Provenance: each value below was estimated by a machine-learned model emulating the named method, and none was calculated or measured. Some random noise has been added.

The estimated DFT-HSE06 result for the binding energy E<sub>b</sub> (neutral pair from neutral constituents, positive if bound) of Sb on O's site next to interstitial Fe in rutile SnO2 (P42/mnm) is 0.4 eV.
Turning to a Ta–Cr defect pair (Ta_Si–Cr_i) in zircon-type ZrSiO4, the estimated DFT-HSE06 binding energy of the complex for neutral defects (energy released on pairing) amounts to 1.0 eV.
The binding energy (positive if they attract) (between neutral defects) for a Te–C defect pair (Te_O–C_i) in rutile TiO2 (P4_2/mnm), according to estimated DFT-HSE06, is -0.19 eV.
For a system consisting of the Te_{As}–Bi_{In} pair in CuAu-I ordered In₀.₅Ga₀.₅As (ordered mixed crystal), the estimated DFT-HSE06 binding energy E_b for neutral defects (> 0 is attractive) is about 0.5 eV.
The estimated DFT-HSE06 number for the binding energy of the complex for neutral defects (isolated defects minus complex) of a vacancy of O next to interstitial Fe in wurtzite BeO (P63mc) is 2.64 eV.
When a defect pair of the Cl interstitial and P on the O site in tetragonal STO is treated with estimated DFT-HSE06, the E_bind for neutral defects (positive if bound) is 2.1 eV.
The E_b (energy released on pairing) for neutral defects for Cl on As's site next to interstitial Zr in zinc-blende AlAs (F-43m), according to estimated DFT-HSE06, is 0.7 eV.
